Surrogate-model predictions

Fm-3m Rb2PbCl6(110) covered by Pm-3m YbHg(110) was studied in ML-r²SCAN+rVV10 (remark: this method failed a lab check: work of separation), where its work of separation W_sep equals 2.6 J/m2. Within ML-r²SCAN+rVV10, I-42d ZnSiAs2(100) covered by F-43m AlP(110) is found to have a work of separation W_sep of 0.7 J/m2. Within ML-r²SCAN+rVV10, R-3m Y2C(0001) covered by P63/mcm Hf5Ge3(10-10) is found to have a work of separation W_sep of 2.7 J/m2. Within ML-r²SCAN+rVV10, P63/mmc Mg(10-11) covered by Cmce CoGe2(110) is found to have a work of separation W_sep of 2.2 J/m2.